Compound	Theory	Remark	Predicted Tauc band gap [eV]
Te-As-Ge-Sb glass (23 at.% As, 23 at.% Ge and 21 at.% Sb, balance Te)	ML-r2SCAN with HSE06's shift	a learned potential made the glass; this method failed a lab check	0.4
amorphous Si49Sr35W16 oxide	ML-r2SCAN with HSE06's shift	a learned potential made the glass; this method failed a lab check	4.8
amorphous Sb56Ge14Se30	ML-r2SCAN with HSE06's shift	a learned potential made the glass; this method failed a lab check	0.3
GeS₃ glass	ML-r2SCAN with HSE06's shift	a learned potential made the glass; this method failed a lab check	2.4
Al-Se-Te glass (32 at.% Se and 28 at.% Te, balance Al)	ML-r2SCAN with HSE06's shift	a learned potential made the glass; this method failed a lab check	1.9
amorphous Zr77Y14La9 oxide	ML-r2SCAN with HSE06's shift	a learned potential made the glass; this method failed a lab check	5.2
AlHfON glass (21.6 at.% Al, 17 at.% Hf, 51.6 at.% O and 9.8 at.% N)	ML-r2SCAN with HSE06's shift	a learned potential made the glass; this method failed a lab check	4.5
lead hafnium calcium oxide glass (Hf/(Pb+Hf+Ca) = 0.18, Ca/(Pb+Hf+Ca) = 0.12)	ML-r2SCAN with HSE06's shift	a learned potential made the glass; this method failed a lab check	2.7
Mg-Ge-Se-W glass (17 at.% Ge, 16 at.% Se and 13 at.% W, balance Mg)	ML-r2SCAN with HSE06's shift	a learned potential made the glass; this method failed a lab check	2.1
HfLaON glass (22.9 at.% Hf, 15.3 at.% La, 48.2 at.% O and 13.6 at.% N)	ML-r2SCAN with HSE06's shift	a learned potential made the glass; this method failed a lab check	3.7
amorphous Zr29Sb18S23Te30	ML-r2SCAN with HSE06's shift	a learned potential made the glass; this method failed a lab check	1.2
WPON glass (21.5 at.% W, 8.8 at.% P, 36.3 at.% O and 33.5 at.% N)	ML-r2SCAN with HSE06's shift	a learned potential made the glass; this method failed a lab check	3.1